ML estimates for materials that may not exist (not calculations):

We ran ML-r²SCAN on Ge2MgSiSe2S2 in C2 and found that its static dielectric constant κ is 12.3.
We ran ML-r2SCAN+rVV10 on Rb3NbSe4 in Pnma and found that its static dielectric constant κ is 7.5.
When Cs2MgF4 in I4/mmm is calculated with ML-r2SCAN and HSE06, the static dielectric constant κ is 6.7.
When NiSbO(PO4) in P-1, No. 2 is calculated with ML-r2SCAN+U and HSE06, the static dielectric constant κ is 10.7.
When CaGeAs2 in I-42d, No. 122 is calculated with ML-HSEsol, the static dielectric constant κ is 17.8.
We ran ML-r²SCAN on CaMg2P2 in P-3m1 and found that its static dielectric constant κ is 13.4.
We ran ML-r2SCAN and r2SCAN+rVV10 on Y2MnS4 in Fd-3m, No. 227 and found that its static dielectric constant κ is 12.5.
We ran ML-r2SCAN, with HSE06's ε∞ on ordered In0.25Ga0.5Al0.25Te in P3m1, No. 156 and found that its static dielectric constant κ is 9.8.
When Bi2GeSe5 in P21/c, No. 14 is calculated with ML-r²SCAN, the static dielectric constant κ is 34.5.
When HfSc4Ni2CO12 in C222, No. 21 is calculated with ML-HSE, the static dielectric constant κ is 15.9.
When ErTaO4 in Cmc21, No. 36 is calculated with ML-r²SCAN, the static dielectric constant κ is 31.9.
We ran ML-r2SCAN+U and HSE06 on CsCuMo2O8 in P-3, No. 147 and found that its static dielectric constant κ is 7.8.